Estimates for ideal, clean interfaces

Calculations on P6/mmm TiB2(10-12) on P6/mmm AlB2(10-11) with ML-estimated r2SCAN+rVV10 yield an ideal work of separation (W_sep) of 3.7 J/m².